Rough figures, taken from calculations and perturbed at random

An In atom occupying a Cd site paired with a V_Te vacancy in zinc-blende CdTe (space group F-43m) was studied in approximate HSE06, where its +1/-1 ionization level above the VBM equals 1.13 eV. Within approximate HSE06, Mg on Al's site next to interstitial Cu in α-Al2O3 (remark: the host may rearrange around Mg_Al–Cu_i(-2); Mg_Al–Cu_i can rearrange into a lower defect) is found to have a 0/-2 level relative to the VBM of 7.49 eV. Within approximate HSE06, a complex of P at a C site and a vacant C site in 4H-SiC is found to have a (+2/+1) level measured from the valence band maximum of 0.72 eV. A nearest-neighbor pair of a missing Mo atom and a Re_Mo substitution in 2H-MoS2 (space group P63/mmc) was studied in approximate HSE06, where its position of the -1/-2 level above the VBM equals 1.06 eV. Within approximate HSE06, N on O's site next to Si on Ga's site in InGaZnO4 (space group P2/m) (an ordered alloy) is found to have a thermodynamic charge transition level (+1/0) from the valence band of 1.99 eV. Si on Y's site next to interstitial H in cubic Y2O3 was studied in approximate HSE06, where its +2/0 ionization level above the VBM equals 3.72 eV. One Bi atom in place of a host Si atom and an extra Ni atom between lattice sites on neighbouring sites in diamond cubic Si was studied in approximate HSE06, where its transition level for +1/0 relative to the VBM equals 1.01 eV. The 1NN complex of substitutional Mg on the Ga site with substitutional Be on the Ga site in hexagonal GaN was studied in approximate HSE06 (remark: the host may rearrange around Be_Ga–Mg_Ga(+1)), where its +1/-1 level relative to the VBM equals 0.32 eV. Within approximate HSE06, a vacant W site beside Mo in place of one W atom in bulk 2H-WSe2 is found to have a ε(0/-1) − E_V of 0.29 eV. Substitutional N on the O sublattice in Cu2O (space group Pn-3m) was studied in approximate HSE06, where its ε(0/-1) − E_V equals 0.64 eV. Within approximate HSE06, a Nb_Zr substitution in monoclinic ZrO2 is found to have a +1/0 level, VBM-referenced of 3.66 eV. F in place of one O atom paired with a F atom occupying an O site in zircon-type ZrSiO4 was studied in approximate HSE06 (remark: F_O–F_O(0) has rearranged away from the named sites; the host may rearrange around F_O–F_O(0)), where its transition level above valence band (+2/0) equals 4.74 eV.